Predictions of a model fitted to DFT for possibly hypothetical materials (not simulated directly)

Calculations on ZrRh2Pt [P4/mmm] with ML-r²SCAN yield a heat of formation of -0.9 eV per atom.
Calculations on Ba4PuF10 [C2/m] with ML-r2SCAN+U yield a heat of formation of -3.9 eV per atom.